Predictions of a model fitted to DFT for materials that may not exist (not first-principles results):

compound & functional & remark & threshold voltage shift ΔVth [V] \\
\hline
amorphous SiO2/HfO2 with an oxide layer of 75% F and 25% Al & ML-r2SCAN & a learned potential made the glass; this method failed a lab check; the HfO2 is largely crystalline & -0.264 \\
a-SiO2/a-HfO2 interface with Yb–Ba oxide interlayer (cation ratio 75:25) & ML-r2SCAN & a learned potential made the glass; this method failed a lab check; the HfO2 is largely crystalline & -0.629 \\
a-SiO2/a-HfO2 interface with Ga–Ag oxide interlayer (cation ratio 75:25) & ML-r2SCAN & a learned potential made the glass; this method failed a lab check; the HfO2 is largely crystalline & -0.334 \\
amorphous SiO2/HfO2 with an oxide layer of Rb, at 10.9×10¹⁴ cations/cm² & ML-r2SCAN & a learned potential made the glass; this method failed a lab check; the HfO2 is largely crystalline & -2.192 \\
a-SiO2/a-HfO2 interface with Al–Ga oxide interlayer (cation ratio 50:50) & ML-r2SCAN & a learned potential made the glass; this method failed a lab check; the HfO2 is largely crystalline & 0.166 \\
a-SiO2/a-HfO2 interface with Mo–P oxide interlayer (cation ratio 75:25) & ML-r2SCAN & a learned potential made the glass; this method failed a lab check; the HfO2 is largely crystalline & -0.292 \\
a-SiO2/a-HfO2 interface with Ti–Zr oxide interlayer (cation ratio 75:25) & ML-r2SCAN & a learned potential made the glass; this method failed a lab check; the HfO2 is largely crystalline & -0.066 \\
a-SiO2/a-HfO2 interface with Ge–Ag oxide interlayer (cation ratio 75:25) & ML-r2SCAN & a learned potential made the glass; this method failed a lab check; the HfO2 is largely crystalline & -0.489 \\
a-SiO2/a-HfO2 interface with Gd–W oxide interlayer (cation ratio 50:50) & ML-r2SCAN & a learned potential made the glass; this method failed a lab check; the HfO2 is largely crystalline & -0.251 \\
a-SiO2/a-HfO2 interface with Pr–Li oxide interlayer (cation ratio 75:25) & ML-r2SCAN & a learned potential made the glass; this method failed a lab check; the HfO2 is largely crystalline & -0.718 \\
a-SiO2/a-HfO2 heterostructure with a ternary oxide interlayer of 50 cation% Ce and 50 cation% La at a cation sheet density of 3.6×10¹⁴ cm⁻² & ML-r2SCAN & a learned potential made the glass; this method failed a lab check; the HfO2 is largely crystalline & -0.541 \\
a-SiO2/a-HfO2 interface with Ba–Lu oxide interlayer (cation ratio 75:25) & ML-r2SCAN & a learned potential made the glass; this method failed a lab check; the HfO2 is largely crystalline & -1.128 \\
a-SiO2/a-HfO2 interface with W–Dy oxide interlayer (cation ratio 75:25) & ML-r2SCAN & a learned potential made the glass; this method failed a lab check; the HfO2 is largely crystalline & -0.201 \\
amorphous SiO2/HfO2 with an oxide layer of 50% Gd and 50% Ti & ML-r2SCAN & a learned potential made the glass; this method failed a lab check; the HfO2 is largely crystalline & -0.221 \\
amorphous SiO2/HfO2 with a dipole layer of Tl oxide (10.9×10¹⁴ cations/cm²) & ML-r2SCAN & a learned potential made the glass; this method failed a lab check; the HfO2 is largely crystalline & -1.157 \\
a-SiO2/a-HfO2 interface with Ga–Na oxide interlayer (cation ratio 75:25) & ML-r2SCAN & a learned potential made the glass; this method failed a lab check; the HfO2 is largely crystalline & -0.476 \\
a-SiO2/a-HfO2 interface with Li–Zr oxide interlayer (cation ratio 75:25) & ML-r2SCAN & a learned potential made the glass; this method failed a lab check; the HfO2 is largely crystalline & -0.739 \\
a-SiO2/a-HfO2 interface with Dy–Zr oxide interlayer (cation ratio 75:25) & ML-r2SCAN & a learned potential made the glass; this method failed a lab check; the HfO2 is largely crystalline & -0.311 \\
a-SiO2/a-HfO2 interface with Lu–U oxide interlayer (cation ratio 50:50) & ML-r2SCAN & a learned potential made the glass; this method failed a lab check; the HfO2 is largely crystalline & -0.103 \\
a-SiO2/a-HfO2 interface with B–Tl oxide interlayer (cation ratio 75:25) & ML-r2SCAN & a learned potential made the glass; this method failed a lab check; the HfO2 is largely crystalline & -0.649 \\
a-SiO2/a-HfO2 interface with La–Li oxide interlayer (cation ratio 50:50) & ML-r2SCAN & a learned potential made the glass; this method failed a lab check; the HfO2 is largely crystalline & -0.793 \\
a-SiO2/a-HfO2 interface with Tm–Nb oxide interlayer (cation ratio 50:50) & ML-r2SCAN & a learned potential made the glass; this method failed a lab check; the HfO2 is largely crystalline & -0.081 \\
a-SiO2/a-HfO2 interface with Ho–Sr oxide interlayer (cation ratio 50:50) & ML-r2SCAN & a learned potential made the glass; this method failed a lab check; the HfO2 is largely crystalline & -0.806 \\
a-SiO2/a-HfO2 interface with B–V oxide interlayer (cation ratio 50:50) & ML-r2SCAN & a learned potential made the glass; this method failed a lab check; the HfO2 is largely crystalline & -0.195 \\